Surrogate-model predictions

With estimated hybrid DFT (HSE06), we obtain for the aluminum–hydrogen complex (Al_Si–H_i) in zinc-blende Si0.5Ge0.5 (ordered mixed crystal) (remark: shallow levels aren't counted) a transition level above valence band (0/-2) of 0.99 eV.
With estimated hybrid DFT (HSE06), we obtain for the copper–cobalt complex (Cu_Hf–Co_i) in ordered Hf0.5Zr0.5O2 (#7) (ordered mixed crystal) (remark: shallow levels aren't counted) a transition level above valence band (-1/-2) of 3.42 eV.
With ML-estimated hybrid DFT (HSE06), we obtain for the scandium–oxygen complex (Sc_Al–O_i) in corundum (Al2O3) (remark: shallow levels aren't counted) a transition level above valence band (0/-2) of 4.1 eV.
Calculations on Na on Hf's site next to Te on O's site in HfO2 (Pca21) with estimated hybrid DFT (HSE06) (remark: shallow levels aren't counted) yield a transition level above valence band (-3/-4) of 6.06 eV.
With ML-estimated hybrid DFT (HSE06), we obtain for the hydrogen–lithium complex (H_i–Li_i) in 2H-MoS2 (remark: shallow levels aren't counted) a transition level above valence band (+2/0) of 0.44 eV.
With ML-predicted hybrid DFT (HSE06), we obtain for Ca on Ga's site next to Sn on Ga's site in beta-Ga2O3 (C2/m) (remark: shallow levels aren't counted) a transition level above valence band (+1/0) of 0.48 eV.
With ML-hybrid DFT (HSE06), we obtain for a vacancy of N next to interstitial Mn in wurtzite AlN (P63mc) (remark: shallow levels aren't counted) a transition level above valence band (+3/+2) of 1.18 eV.
With ML-estimated hybrid DFT (HSE06), we obtain for the tellurium–yttrium complex (Te_O–Y_Zr) in baddeleyite (ZrO2) (remark: shallow levels aren't counted) a transition level above valence band (+5/+3) of 0.87 eV.
Calculations on the iodine–zirconium complex (I_N–Zr_Si) in beta-Si3N4 with estimated hybrid DFT (HSE06) (remark: shallow levels aren't counted) yield a transition level above valence band (+1/0) of 3.27 eV.
Calculations on the hafnium–strontium complex (Hf_Si–Sr_Si) in alpha-quartz SiO2 (#154) with ML-predicted hybrid DFT (HSE06) (remark: shallow levels aren't counted) yield a transition level above valence band (+2/+1) of 0.54 eV.
With surrogate hybrid DFT (HSE06), we obtain for the calcium–indium complex (Ca_Sn–In_Sn) in tetragonal rutile SnO2 (remark: shallow levels aren't counted) a transition level above valence band (-1/-2) of 1.44 eV.
Calculations on the carbon–sodium complex (C_Zr–Na_Zr) in zircon-type ZrSiO4 with estimated hybrid DFT (HSE06) (remark: shallow levels aren't counted) yield a transition level above valence band (+2/+1) of 0.25 eV.